These calculated values have been blurred a little, so none is exact

We ran approximate HSE06 on the Ca_Hf-Ta_Hf complex in monoclinic HfO2 (remark: the host may rearrange around Ca_Hf–Ta_Hf(+1)) and found that its +1/-1 thermodynamic level below the CBM is 4.8 eV.
We ran approximate r2SCAN on O on the C site paired with a C vacancy, q = +2 in SiC (P63mc) (4H) and found that its energy barrier for diffusion (excluding formation) (within the (0 0 1) plane) is 4.01 eV.